Calculated results with some random noise added

When Sc on the Hf sublattice with a single Sn atom replacing Hf as its nearest neighbour in monoclinic HfO2 is calculated with approximate HSE06, the complex binding energy with E_F at the conduction band's bottom is -0.61 eV.
When the Mg_Si-Si_C pair in 4H-SiC is calculated with approximate HSE06 (remark: Mg_Si–Si_C(+4) may not be converged), the binding energy of the complex formed via Mg_Si(+1) + Si_C(+1) + 2 h⁺ → Mg_Si–Si_C(+4) is 4.75 eV.